crystal; symmetry; theory; cohesive energy Ec including the spin-orbit interaction [eV/atom]
C8H8CuGa6Br4Sb; P-1; ML-r2SCAN+rVV10; 4.1
NH4ZnWSe4; P1, #1; ML-r2SCAN+rVV10; 3.6
Sc6AlAs2; P-62m, #189; ML-DFT-r2SCAN; 4.5
C22H38Cl2O8P2Pt; P-1; ML-r2SCAN+rVV10; 4.4
Ge3Se3S; Fm-3m, #225; ML-r2SCAN+rVV10; 3.4
Si2ZrAs; Cmcm, #63; ML-DFT-r2SCAN; 5.0
IrIn9Ge2; P4/mmm, #123; ML-DFT-r2SCAN; 2.8
SrRu2Te5; C2/c, #15; ML-r2SCAN+rVV10; 3.8
Sr2NiIr3Sn4; P-4m2, #115; ML-DFT-r2SCAN; 4.4
Ti2Ir3Ga; P-1, #2; ML-DFT-r2SCAN; 6.0
GaNi6Au; P4/mmm; ML-DFT-r2SCAN; 4.3
Ca2Ga2SnAsRh4; P3m1; ML-DFT-r2SCAN; 4.4